Estimates from a network trained on simulations for materials that may not exist

1. TiCr3Se8 (space group P2_1/m): ML-r2SCAN, quasi-harmonic to first order average linear CTE at 300 K (r2SCAN) 13.4 ppm/°C